Formula & Symmetry & Method & Estimated band gap [eV] \\
\hline
Sr3ZrGePd2O11 & C2/c & ML-HSE06 & 2.7 \\
PuSe & R-3m & ML-HSE06 & 0.0 \\